Estimates for ideal, clean interfaces

Compound	Theory	Remark	Separation work [J/m²]
LaSF(001) with a Tm(10$\bar{1}$0) overlayer	estimated r²SCAN+rVV10	this method failed a lab check: work of separation	1.8
P63/mmc Be(10-11) on Cmcm ZrSi2(001)	estimated r²SCAN+rVV10	-	2.5
LaSF(101) with a LaCd(110) overlayer	estimated r²SCAN+rVV10	this method failed a lab check: work of separation	1.2
C2/m Ni3Sn4(100) on Pnma Nb2C(100)	estimated r²SCAN+rVV10	-	4.1
Bi$_2$OS$_2$(001) with a Nd$_2$O$_2$Se(0001) overlayer	estimated r²SCAN+rVV10	-	0.5
Nb$_5$Si$_3$(101) with a WC(11$\bar{2}$0) overlayer	estimated r²SCAN+rVV10	-	5.2
Fm-3m ScN(100) on F-43m SiC(100)	estimated r²SCAN+rVV10	-	2.5
Immm RbO(013) on Fm-3m CaF2(110)	estimated r²SCAN+rVV10	-	0.2
CuGaSe$_2$(110) with a K$_2$Te(110) overlayer	estimated r²SCAN+rVV10	-	0.6
Cu(100) with a ScNi$_2$(110) overlayer	estimated r²SCAN+rVV10	-	3.8
PbS(111) with a TiSi$_2$(010) (Fddd) overlayer	estimated r²SCAN+rVV10	this method failed a lab check: work of separation	1
Fm-3m PbTe(100) on Pm-3m CsPbF3(100)	estimated r²SCAN+rVV10	-	0.4
BaAg$_5$(10$\bar{1}$0) with a HoMg(110) overlayer	estimated r²SCAN+rVV10	-	2
NiTe$_2$(0001) with a monoclinic MoO$_2$(10$\bar{1}$) overlayer	estimated r²SCAN+rVV10	-	0.3
Fm-3m Pd(111) on P6222 NbGe2(0001)	estimated r²SCAN+rVV10	-	4.1
ZnO$_2$H$_2$(001) with a TeO$_2$(100) overlayer	estimated r²SCAN+rVV10	-	0.7